Rough figures, taken from calculations and perturbed at random.

Modelling La on Al's site next to interstitial H in α-Al2O3 (R-3c) with approximate HSE06, one finds that the E<sub>b</sub> for neutral pair from neutral constituents (> 0 is attractive) is -0.41 eV.
The approximate HSE06 E<sub>b</sub> for neutral pair from neutral constituents (> 0 is attractive) for the (V<sub>O</sub>–Si<sub>Ge</sub>) defect complex in rutile germania (P4<sub>2</sub>/mnm) is -0.06 eV.
At the approximate HSE06 level, the E<sub>b</sub> for neutral pair from neutral constituents (> 0 is attractive) for the (O<sub>i</sub>–C<sub>Ge</sub>) defect complex in germanium is 0.17 eV.
Approximate HSE06 E<sub>b</sub> for neutral pair from neutral constituents (> 0 is attractive) for interstitial N next to interstitial N in wurtzite GaN (P63mc): about 1.4 eV.
The E<sub>b</sub> for neutral pair from neutral constituents (> 0 is attractive) that approximate HSE06 assigns to the (O<sub>C</sub>–Ge<sub>Si</sub>) defect complex in 4H-silicon carbide is 0.3 eV.
The short answer is that the approximate HSE06 E<sub>b</sub> for neutral pair from neutral constituents (> 0 is attractive) for the (Ti<sub>Mo</sub>–Se<sub>S</sub>) defect complex in molybdenite (molybdenum disulphide) (P6<sub>3</sub>/mmc) is 0.17 eV.
If you need the E<sub>b</sub> for neutral pair from neutral constituents (> 0 is attractive) for the (F<sub>i</sub>–Al<sub>Hf</sub>) defect complex in monoclinic hafnia (remark: Al_Hf–F_i(0) can rearrange into a lower defect; Al_Hf–F_i can rearrange into a lower defect; the host may rearrange around F_i(0); F_i can rearrange into a lower defect), approximate HSE06 gives about 2.0 eV.
As for the (Mn<sub>Ga</sub>–F<sub>N</sub>) defect complex in gallium nitride, the E<sub>b</sub> for neutral pair from neutral constituents (> 0 is attractive) with approximate HSE06 comes out at about 1.5 eV.
The approximate HSE06 result for the E<sub>b</sub> for neutral pair from neutral constituents (> 0 is attractive) of the (Te<sub>As</sub>–Si<sub>Ga</sub>) defect complex in gallium arsenide is 0.05 eV.
The short answer is that the approximate HSE06 E<sub>b</sub> for neutral pair from neutral constituents (> 0 is attractive) for the (La<sub>Hf</sub>–Al<sub>Hf</sub>) defect complex in ordered Hf<sub>0.5</sub>Zr<sub>0.5</sub>O<sub>2</sub> (Pc, chemically ordered alloy) (remark: the host may rearrange around Al_Hf–La_Hf(0)) is 1.87 eV.
